Machine-learning estimates, not calculations

Within ML-estimated r2SCAN+rVV10, the cubic LiZn (111)/rhombohedral Bi₄Se₃ (0001) interface is found to have a work of separation per unit area of 1 J/m².
Within ML-estimated r2SCAN+rVV10, the TaN (101̄0) (P6̄m2)/orthorhombic PbBi₂S₄ (001) interface (remark: this method failed a lab check: work of separation) is found to have a work of separation per unit area of 0.5 J/m².
Within ML-estimated r2SCAN+rVV10, R-3m Bi2Te2S(0001) on F-43m CuI(111)A is found to have a work of separation per unit area of 0.4 J/m².
Pm-3n V3Sb(111) on Fm-3m Rb2PtCl6(111) was studied in ML-estimated r2SCAN+rVV10 (remark: this method failed a lab check: work of separation), where its work of separation per unit area equals 1.7 J/m².
a Tl (0001)/Mo₂B (101) (CuAl2 type) stack was studied in ML-estimated r2SCAN+rVV10 (remark: this method has passed no lab check, and failed one on pairs that react), where its interface separation energy equals 2 J/m².
the tetragonal MnIr (112)/orthorhombic Sr₂Si (001) interface was studied in ML-estimated r2SCAN+rVV10 (remark: this method failed a lab check: work of separation), where its work of separation per unit area equals 2.5 J/m².
Within ML-estimated r2SCAN+rVV10, the tetragonal WSi₂ (101)/orthorhombic YBO₃ (100) interface (remark: this method failed a lab check: work of separation) is found to have a work of separation per unit area of 1.5 J/m².
the cubic Mo₃Si (111)/hexagonal Zr₃Al₃C₅ (0001) interface was studied in ML-estimated r2SCAN+rVV10, where its work of separation per unit area equals 3.6 J/m².